In2AlF5 [I4mm, No. 107] | ML-r2SCAN+rVV10 | estimated lowest direct energy gap with spin–orbit effects 3.1 eV
Zr2GaSi [Amm2, No. 38] | ML-DFT (r2SCAN) | daylight transmission at 10 nm thickness 26 %
Ba4Ho12Se11S11 [Pnma, No. 62] | ML-r2SCAN+rVV10 | specific heat capacity at constant volume c_V (T = 298 K) 0.24 kJ/(kg K)
orthorhombic ScAlN2(100) [wurtzite (11-20)]/ε-GaSe(0001) | ML-r2SCAN+rVV10 | minimum atom–atom distance between film and substrate 3.0 Å